Values estimated by a neural network for real and hypothetical materials.

compound  space group  functional  result
rhombohedral Zr$_{2}$Cu$_{6}$RuO$_{9}$  R3m  ML-r2SCAN meta-GGA  plasma frequency 0.6 eV
HfSc3Au  R3c  ML-r2SCAN meta-GGA  plasma frequency 1.8 eV
tetragonal MgCu$_{2}$Ge$_{12}$Pt  I4/m  ML-r2SCAN meta-GGA  plasma frequency 2.7 eV
Fe2Ni6Au  C2/m  ML-r2SCAN meta-GGA  plasma frequency 5.6 eV
Sc4Pt  I41/amd  ML-r2SCAN meta-GGA  plasma frequency 1.7 eV
triclinic Sc$_{4}$NiPt$_{2}$Ag  P1  ML-r2SCAN meta-GGA  plasma frequency 3.8 eV
monoclinic LaPtGa  C2/m  ML-r2SCAN meta-GGA  plasma frequency 3.4 eV
orthorhombic Ru$_{3}$Pd  Pmm2  ML-r2SCAN meta-GGA  plasma frequency 6.2 eV
tetragonal Al$_{3}$Si  P4/mmm  ML-r2SCAN meta-GGA  plasma frequency 9.9 eV
hexagonal La$_{8}$Al$_{24}$Ga$_{7}$B  P-6m2  ML-r2SCAN meta-GGA  plasma frequency 2.9 eV
cubic SrTaGeSi$_{2}$  Fm-3m  ML-r2SCAN meta-GGA  plasma frequency 4.5 eV
hexagonal Ca$_{2}$MgZn$_{3}$  P6$_{3}$/mmc  ML-r2SCAN meta-GGA  plasma frequency 4.6 eV
tetragonal Ti$_{4}$Si$_{5}$Zn  P4/mmm  ML-r2SCAN meta-GGA  plasma frequency 3.4 eV
Pr3Y9Al12Cr4F8  P2/m  ML-r2SCAN meta-GGA  plasma frequency 1.6 eV
tetragonal Ba$_{22}$Ca$_{6}$MnCu$_{3}$  P4/mmm  ML-r2SCAN meta-GGA  plasma frequency 1.4 eV
Zr3GeSn  Cmmm  ML-r²SCAN+rVV10, from the Fermi surface  mean plasma frequency 3.1 eV
cubic Sc$_{2}$CoZn  Fm-3m  ML-r2SCAN meta-GGA  plasma frequency 4.1 eV
orthorhombic Y$_{6}$Au$_{5}$P  Immm  ML-r2SCAN meta-GGA  plasma frequency 3.4 eV
tetragonal La$_{5}$Cu$_{4}$GaAl$_{15}$  I4mm  ML-r2SCAN meta-GGA  plasma frequency 3.1 eV
tetragonal NbTl$_{2}$VSb$_{6}$Te$_{8}$S$_{2}$  I4/mmm  ML-r2SCAN meta-GGA  plasma frequency 1.6 eV
monoclinic SrNi$_{3}$As$_{2}$  C2/m  ML-r2SCAN meta-GGA  plasma frequency 2.9 eV
monoclinic Ir$_{8}$Si$_{2}$As  C2/m  ML-r2SCAN meta-GGA  plasma frequency 3.2 eV
orthorhombic AgCr$_{2}$Se$_{4}$  C222  ML-r2SCAN meta-GGA  r2SCAN plasma frequency 1.9 eV
CaSn2Se4  Cmcm  ML-r²SCAN+rVV10  plasma frequency 1.8 eV
orthorhombic AuZn$_{3}$  Pmmn  ML-r2SCAN meta-GGA  plasma frequency 8.1 eV
monoclinic Ca$_{3}$Mg$_{3}$Cu$_{2}$Au  P2$_{1}$/c  ML-r2SCAN meta-GGA  plasma frequency 4.0 eV
rhombohedral Ni$_{2}$CoKZn$_{4}$  R-3m  ML-r2SCAN meta-GGA  plasma frequency 3.6 eV
Cs3PaPu2S6  C2/m  ML-r²SCAN+rVV10  plasma frequency 0.5 eV
rhombohedral Hf$_{3}$MoZn$_{2}$  R-3  ML-r2SCAN meta-GGA  plasma frequency 2.7 eV
tetragonal MgZrPt$_{4}$Zn$_{2}$  P4/mmm  ML-r2SCAN meta-GGA  plasma frequency 5.5 eV
orthorhombic Y$_{4}$Zn$_{3}$Ga  Pmm2  ML-r2SCAN meta-GGA  plasma frequency 3.0 eV
orthorhombic Hf$_{2}$TiBi$_{2}$  Cmc2$_{1}$  ML-r2SCAN meta-GGA  plasma frequency 2.0 eV